In place of calculations or measurements, all entries below give a machine-learned model's estimate of what the named method would yield. Some random noise has been added.

Note that the ML-predicted HSE06 attachment energy (one extra neutral interstitial joining a neutral cluster, positive if bound) for a single Zr interstitial attached to the vacancy-centred B3V cluster in Ge (Fd-3m) is 4.6 eV.
What does ML-predicted r2SCAN give for the segregation energy (minimum dopant energy over interface sites minus its energy within the semiconductor) of substitutional S on the Ge site at the Ge(001) face beneath a layer of Pt2Ge (remark: an idealized interface)? about -1.7 eV.
ML-predicted HSE06 puts the defect-defect binding energy for the 1NN complex of substitutional Li with an interstitial Ti atom in silicon (remark: all defects neutral) at 2.6 eV.
We report the ML-predicted HSE06 pairing energy (isolated neutral defects minus neutral pair, positive if bound) for the nearest-neighbour pair of the O-on-Ge substitution and Mg on a host lattice site in germanium as about 2.5 eV.
The predicted interface segregation energy (referenced to the dopant inside the semiconductor, negative if the best interface site attracts it) for a substitutional Mg atom at the interface of Li on Ge(001) (remark: an idealized interface), using ML-predicted r2SCAN, is about -1.4 eV.
Based on ML-predicted HSE06, the binding energy (neutral pair relative to its separate neutral parts, positive if bound) for Si2N2O (Cmc21) in which a vacant O site has captured O at an interstitial site is estimated at 7.7 eV.
Here the work of adhesion (energy per area to part the interface into relaxed surfaces, leaving the impurity where the energy is lower) for the Re(0001)/Mo2C(111) (ζ-Fe2N structure) interface with 6.1e14 atoms/cm² of H (remark: not checked against measurements) is given by ML-predicted r2SCAN as 2.97 J/m².
Turning to the first-neighbour pair formed by B substituting for Ge and S on the Ge sublattice in SiGe, ordered as zinc blende (the real alloy is random), the ML-predicted HSE06 complex binding energy (sum of the two neutral formation energies minus that of the neutral pair) amounts to 0.9 eV.
As for an interstitial Na atom and one Au atom in an interstitial position on neighbouring sites in zinc-blende GaP, the neutral-pair binding energy with ML-predicted HSE06 comes out at 1.83 eV.
